Output of a DFT surrogate for known or invented materials (not calculations):

Crystal  Symmetry  System  Functional  Remark  Formation energy with Fermi level at valence band top (charge +1) [eV]
Cd3TeS2  Fdd2  Cl replacing S, at the chemical potential limit most favorable to the defect  ML-r²SCAN+rVV10 with HSE06 band edges  further charges may be stable  -0.86
Y2ZnS4  Fd-3m  Ti replacing Y, at the chemical potential limit most favorable to the defect  ML-r²SCAN+rVV10 with HSE06 band edges  further charges may be stable  -1.11
CaGe2O5  Pbam  Sm on Ca's site, in the growth that favours it most  ML-r²SCAN with HSE06 band edges  further charges may be stable  -3.40
MgSiP2  Pna21  Pd replacing Mg, at the chemical potential limit most favorable to the defect  ML-r²SCAN with HSE06 band edges  further charges may be stable  1.23
PbHf2O6  P42/mnm  F replacing O, at the chemical potential limit most favorable to the defect  ML-r²SCAN with HSE06 band edges  further charges may be stable  -1.72
triclinic Mg2V2O7  -  Eu replacing Mg, at the chemical potential limit most favorable to the defect  ML-r²SCAN with HSE06 band edges  further charges may be stable  -2.09
SrCa3Fe8O16  P21/c  Cr on Fe's site, in the growth that favours it most  ML-r²SCAN with HSE06 band edges  further charges may be stable  -0.70
ZnBeSe2  Pna21  interstitial Se, in the growth that favours it most  ML-r²SCAN with HSE06 band edges  further charges may be stable  2.21